# Neural-network predictions for real and hypothetical materials (not first-principles results)

| Formula | Space group | Functional | L* |
|---|---|---|---|
| RuTe | P4/nmm | ML-r²SCAN+rVV10 | 74.8 |
| NbMnRh2 | P4/mmm | ML-r²SCAN | 81.9 |
| Y4RhSn12 | Im-3m | ML-r²SCAN | 84.5 |
| TaNi9Si2 | P4/mmm | ML-r²SCAN | 82.1 |
| Ca6MnBi5 | Cmmm | ML-r²SCAN+rVV10 | 71.6 |
| Mn2Pt5Au | P4/mmm | ML-r²SCAN | 82.5 |
| Hf3Si2N | Immm | ML-r²SCAN | 75.1 |
| Ba5ZnCuAu4 | P63/mmc | ML-r²SCAN | 80.9 |
| TiMoS3 | P21/m | ML-r²SCAN | 65.7 |
| SrGe3 | P63/mmc | ML-r²SCAN | 80.7 |
| Fe3Ni2Si | Fd-3m | ML-r²SCAN | 80.7 |
| Mg2AuAs | P4/mmm | ML-r²SCAN | 83.0 |